Machine-learning estimates, not calculations

1. monoclinic ZrHfO4 in Pc, defect pair of P replacing Hf and Be replacing Zr, long-range-ordered alloy: surrogate HSE06 (remark: shallow levels aren't counted) transition level above valence band (+1/-1) 1.32 eV
2. diamond cubic Si in Fd-3m, defect pair of substitutional Pd and substitutional As: ML-HSE06 binding energy (positive if they attract) (Fermi level at mid-gap) 0.49 eV
3. monoclinic ZrO2 in P21/c, Fe on Zr's site next to Ti on Zr's site: surrogate HSE06 binding energy (positive if they attract) (between neutral defects) 0.15 eV
4. β-Si3N4 in P63/m, defect pair of P replacing N and I replacing N: estimated HSE06 binding energy (positive if they attract) (I_N(+2) + P_N(+1) → I_N–P_N(+3)) -0.57 eV
5. theta-Al2O3 in C2/m, Mn on Al's site next to P on Al's site: ML-estimated HSE06 binding energy (positive if they attract) (between neutral defects) 1.84 eV
6. wurtzite GaN in P63mc, Li on Ga's site next to interstitial Cu: estimated HSE06 binding energy (positive if they attract) (Li_Ga(-2) + Cu_i(+1) → Li_Ga–Cu_i(-1)) 2.32 eV
7. monoclinic HfO2 in P21/c, defect pair of Sn replacing Hf and C replacing Hf: ML-estimated HSE06 (remark: shallow levels aren't counted) transition level above valence band (+1/0) 0.84 eV
8. cubic BN in F-43m, defect pair of P replacing N and Be replacing B: surrogate HSE06 (remark: shallow levels aren't counted) transition level above valence band (+2/+1) 0.21 eV
9. beta-SiC, defect pair of N replacing C and Bi replacing Si: ML-estimated HSE06 binding energy (positive if they attract) (between neutral defects) 0.44 eV
10. zinc-blende GaAs in F-43m, S on As's site next to Ta on Ga's site: ML-HSE06 (remark: shallow levels aren't counted) transition level above valence band (+2/+1) 0.34 eV
11. beta-Ga2O3 in C2/m, defect pair of an interstitial N atom and Sn replacing Ga: ML-estimated HSE06 binding energy (positive if they attract) (between neutral defects) 1.9 eV
12. wurtzite AlN in P63mc, defect pair of an interstitial Fe atom and an Al vacancy: surrogate HSE06 binding energy (positive if they attract) (v_Al(0) + Fe_i(+2) → v_Al–Fe_i(+2)) 3.49 eV
13. anatase (TiO2), defect pair of an interstitial Ni atom and I replacing O: ML-HSE06 binding energy (positive if they attract) (I_O(+1) + Ni_i(+2) → I_O–Ni_i(+3)) -0.13 eV